Within ML-r²SCAN with hybrid band edges, an a-YScO$_3$/GaN stack (remark: a learned potential made the glass; this method failed a lab check) is found to have a ΔE$_c$ (insulator relative to the semiconductor) of 1.53 eV. an a-Ta$_{0.6}$Dy$_{0.4}$O$_{2.1}$/Si stack was studied in ML-r²SCAN with hybrid band edges (remark: a learned potential made the glass; this method failed a lab check; 4f levels left out), where its ΔE$_c$ (insulator relative to the semiconductor) equals 1.03 eV.